Estimates from a network trained on simulations (not simulated directly):

amorphous arsenic-antimony-tellurium-selenium (8 at.% As, 15 at.% Sb, 8 at.% Te and 69 at.% Se) by ML-HSE06 (remark: a learned potential made the glass) => predicted gap without tail states 1.61 eV
amorphous germanium-antimony-selenium (35 at.% Ge, 7 at.% Sb and 58 at.% Se) by ML-r2SCAN+D3 (remark: a learned potential made the glass) => formation energy per atom -0.17 eV/atom